Estimated by a model fitted to DFT

InGaZnO4 in P2/m, aluminum substituting for zinc next to silicon in place of one zinc atom, an ordered alloy by ML-predicted HSE06 → fixed-charge binding energy (q = +3) -0.64 eV